{"compound": "WNi4/N-terminated diamond(001) contact", "method": "ML-r²SCAN with HSE06 band edges", "remark": "this method failed a lab check", "electron barrier [eV]": 3.34}